Surrogate-model predictions

| crystal | functional | remark | interfacial work of separation [J m-2] |
|---|---|---|---|
| Ac (111)/PtSi (100) | ML-estimated r2SCAN+rVV10 | - | 3.15 |
| P4/mbm Hf3Si2(110) on P-6m2 ZrTe(10-11) | ML-estimated r2SCAN+rVV10 | - | 3.24 |
| ZrSiSe (001)/ZnSe (100) | ML-estimated r2SCAN+rVV10 | this method failed a lab check: work of separation | 0.28 |
| Fm-3m TiN(100) on P-421m BaS3(100) | ML-estimated r2SCAN+rVV10 | this method failed a lab check: work of separation | 0.65 |
| P63/mmc K3As(0001) on P-3m1 SnS2(0001) | ML-estimated r2SCAN+rVV10 | - | 0.65 |
| P63/mmc Re(10-11) on P6/mmm HfB2(11-20) | ML-estimated r2SCAN+rVV10 | - | 5.29 |
| Zr5Si3 (10-10)/HfB2 (0001) | ML-estimated r2SCAN+rVV10 | - | 5.03 |
| ZrO2 (210) (polar orthorhombic hafnia structure) covered by Ru (0001) | ML-estimated r2SCAN+rVV10 | this method failed a lab check: a work of adhesion's change between two substrates | 1.37 |
| I4/mmm MoSi2(001) on Fm-3m SrO(100) | ML-estimated r2SCAN+rVV10 | this method failed a lab check: work of separation | 1.02 |
| Pm-3m ScAl3(111) on R-3m Al4C3(0001) | ML-estimated r2SCAN+rVV10 | this method failed a lab check: work of separation | 1.17 |
| NbRh3 (110)/Cu2S (100) | ML-estimated r2SCAN+rVV10 | this method failed a lab check: work of separation | 2.48 |
| MnIr (110)/Ti2Se (010) | ML-estimated r2SCAN+rVV10 | - | 3.96 |
| hexagonal NbN (10-10)/BeSe (110) | ML-estimated r2SCAN+rVV10 | this method failed a lab check: work of separation | 0.37 |
| MgWO4 (010) (wolframite structure) covered by Rh (111) | ML-estimated r2SCAN+rVV10 | this method failed a lab check: a work of adhesion's change between two substrates | 0.86 |
| ScSi (111)/Bi2O2Se (112) | ML-estimated r2SCAN+rVV10 | this method failed a lab check: work of separation | 1.35 |
| HfSi2 (021)/SiGe (110) | ML-estimated r2SCAN+rVV10 | this method failed a lab check: work of separation | 1.95 |
| Pnma PdSi(011) on Pnma Ni2Si(100) | ML-estimated r2SCAN+rVV10 | - | 3.2 |
| MoSi2 (001)/RbLaO2 (0001) | ML-estimated r2SCAN+rVV10 | this method failed a lab check: work of separation | 0.35 |
| TaC (100)/Pm (0001) | ML-estimated r2SCAN+rVV10 | - | 2.53 |
| Fm-3m YB12(111) on P63/mmc Hf(0001) | ML-estimated r2SCAN+rVV10 | - | 7.88 |
| V2B3 (010)/BaMg2P2 (10-11) | ML-estimated r2SCAN+rVV10 | this method failed a lab check: work of separation | 1.55 |
| MgB2 (10-10)/Al2TiO5 (010) | ML-estimated r2SCAN+rVV10 | this method failed a lab check: work of separation | 2.18 |
| K2SnCl6 (100)/KrF2 (112) | ML-estimated r2SCAN+rVV10 | - | 0.17 |
| SiTe2 (0001)/Cu3Sn (100) | ML-estimated r2SCAN+rVV10 | - | 0.71 |
| Nb2O5 (001)/Y2GeO5 (20-1) | ML-estimated r2SCAN+rVV10 | - | 1.92 |
| Fd-3m NdPt2(110) on P63/mmc Hf(10-11) | ML-estimated r2SCAN+rVV10 | - | 4.1 |
| NiMnSb (100)/PtAl (110) | ML-estimated r2SCAN+rVV10 | - | 3.22 |
| SrNb2O6 (010)/PbSe (110) | ML-estimated r2SCAN+rVV10 | - | 0.55 |
| TiAl (110)/Cu6Sn5 (110) | ML-estimated r2SCAN+rVV10 | - | 2.68 |
| PbSe (100)/ErNiSb (110) | ML-estimated r2SCAN+rVV10 | - | 1.27 |
| SeO2 (100)/Se (10-10) | ML-estimated r2SCAN+rVV10 | - | 0.23 |
| Ti8C5 (01-12)/KMgF3 (100) | ML-estimated r2SCAN+rVV10 | this method failed a lab check: work of separation | 0.68 |